Values estimated by a neural network (not first-principles results):

When triclinic (NH4)2In2B2P4O16(OH)2 [P-1, triclinic] is calculated with ML-r²SCAN+SOC, the conduction-band spin-splitting coefficient α is 0.0000 eV Å.